Learned estimates of DFT results for materials that may not exist (not first-principles results)

Ba-Sr-Y compound Ba2SrY18 (P4/mmm), (110) surface plane | an ML model of the study of adsorption in HSE06+D4 (starting from r2SCAN's structures) | S adsorption energy (HSE06+D4) -3.88 eV
Zr-Al-Ni-Au compound Zr2Al4Ni3Au3 (P3m1) | ML-r²SCAN | ω_p 3.35 eV
S0.35As0.3Te0.21Ge0.14 glass | ML-HSE (remark: a learned potential made the glass) | estimated band gap excluding tail states 1.97 eV
Co3VO4 (Pm-3m) | ML-HSE06, on the structure from r2SCAN+U | ε_∞ 5.96
Ca2Hf3O8 (calcium hafnium oxide) (C2/m), at 300 K | ML-r²SCAN | isotopically pure κ_ph 7.3 W/m-K
amorphous Sn69In23Ge8 oxide | ML-r²SCAN (remark: a learned potential made the glass) | static relative permittivity ε_r 14.6
Na-Ag-Bi compound NaAgBi (Cccm) | ML-HSE | estimated VBM–CBM gap 0.00 eV
La-Fe-Zn compound LaFeZn11 (C2/m) | ML-r²SCAN | bulk resistivity at room temperature 53 μΩ cm
P63/mmc Zr3Al3C5(0001) on I-4 Ni3P(110) | ML-r2SCAN+rVV10 (remark: this method failed a lab check) | ideal work of separation (W_sep) 2.97 J m-2
O-terminated diamond(110) contacted by ScIr | ML-r2SCAN with HSE06 band edges (remark: this method failed a lab check) | n-type Schottky barrier 3.87 eV
Pr2Pd2O7 (praseodymium palladium oxide) (Fd-3m), interstitial Pr, in the growth that favours it most | ML-r2SCAN with HSE06 band edges (remark: further charges may be stable) | formation energy ΔE_f with the Fermi level at the center of the bandgap 5.87 eV
Al0.0625Ga0.9375As0.4375Sb0.5625/Cd0.375Mg0.625S0.625Se0.375 on InP(001) | ML-HSE06 + SOC (remark: this method failed a lab check) | conduction band offset E_c(Cd0.375Mg0.625S0.625Se0.375) − E_c(Al0.0625Ga0.9375As0.4375Sb0.5625) -0.01 eV